Properties predicted by machine learning:

ML-r²SCAN+rVV10 run on PdAlCa₄ in C2/m finished: reflectance (550 nm) = 62.2 %
ML-r2SCAN run on Y₃Al₁₁Co₂PtAu₃ in C2/m finished: reflectance (550 nm) = 48.2 %
ML-r2SCAN run on ZnMg₂ in Fm3̄m finished: reflectance (550 nm) = 77.6 %
ML-r2SCAN run on In₈Mn in I4/mmm finished: reflectance (550 nm) = 83.7 %
ML-r2SCAN run on LaTi11Al9Pd6 in P-3m1 finished: reflectance (550 nm) = 55.8 %
ML-r²SCAN+rVV10 run on Si₂CaRh in Cmcm finished: reflectance (550 nm) = 42.3 %
ML-r²SCAN+rVV10 run on Ba₃Ca₃Bi₃O₂ in Cmmm finished: reflectance (550 nm) = 29.7 %
ML-r2SCAN run on ScMg₂GeN in P4/mmm finished: reflectance (550 nm) = 43.9 %